Machine-learning estimates for possibly hypothetical materials

With ML-r2SCAN+rVV10 with HSE06 band edges, we obtain for the LaScO₃(001)–Os(0001) interface an n-type Schottky barrier of 2.51 eV.